Machine-learning estimates for materials that may not exist (not calculations)

1. monoclinic Co4NaO4Si2 (space group #10): ML-r²SCAN total density of states (TDOS) at E_F 0.158 per eV per atom
2. YF3 (space group C2/m): ML-r²SCAN+rVV10 cohesion energy 6.17 eV atom⁻¹
3. tetragonal CGaSc2V (space group #123): ML-r²SCAN minimum unscreened plasma energy over polarizations 2.17 eV
4. Nb8Al16ZnIn3Pt12 (space group Pmc21): ML-r²SCAN wavelength of the dip in R(λ) 493 nm
5. rhombohedral Ga7Se10 (space group #155), at 300 K: ML-r²SCAN κ_ph ∥ c 3.18 W/m-K
6. orthorhombic CdS2SeSn2 (space group #36): ML-r²SCAN+rVV10 shifted to the HSE06 gap birefringence (λ = 589 nm) 0.43
7. hexagonal Ge3Sc10Te3 (space group #189): ML-r²SCAN 13 component of the elastic stiffness tensor in Voigt notation 39 GPa
8. orthorhombic Sr2Y3Zr (space group #65): ML-r²SCAN absorption cross section per particle volume (C_abs/V) for a small sphere immersed in water, 400 to 700 nm 27.0 μm²/μm³
9. orthorhombic Bi3Fe3La10O24 (space group #38), at 300 K: ML-r²SCAN+U phonon thermal conductivity for a grain size of 100 nm 1.56 W/m-K
10. hexagonal BFe2Sc (space group #180): ML-r²SCAN predicted band gap in the presence of spin-orbit coupling 0.00 eV
11. triclinic Bi3FO5 (space group #2): ML-r²SCAN+U 13 component of the elastic stiffness tensor in Voigt notation 48 GPa
12. rhombohedral Mg23Nd3Y3 (space group #160): ML-r²SCAN longitudinal speed of sound 5.20 km/s
13. hexagonal C3LaMoScSe (space group #186): ML-r²SCAN v_m 3.92 km/s
14. Ba3Zn4Sn4 (space group Immm): ML-r²SCAN+rVV10 formation energy per atom including spin-orbit coupling -0.55 eV atom⁻¹
15. La4Au3Al (space group Pmm2): ML-r²SCAN ε_2^inter(1 eV) 38.6
16. cubic AgFeRhSn (space group #216): ML-r²SCAN longitudinal speed of sound 4.36 km/s